# ML estimates for possibly hypothetical materials (not first-principles results)

With ML-r2SCAN+D3, we obtain for amorphous Ge35Se29Te36 (remark: a learned potential made the glass) a form. energy of 0.0 eV atom⁻¹.